Calculated results with some random noise added

[approximate HSE06] alpha-Al2O3, complex of a vacancy left by a missing O atom and N occupying one O site at nearest-neighbour separation: binding energy of the complex formed via N_O(-1) + v_O(0) → N_O–v_O(-1) = 0.18 eV
[approximate HSE06] alpha-quartz GeO2 (space group P3121), Hf on the Ge site next to an Y atom occupying a Ge site (remark: Hf_Ge–Y_Ge(-1) is lower with its parts further apart; Y_Ge can rearrange into a lower defect): binding energy when E_F lies at the conduction band's bottom = -0.48 eV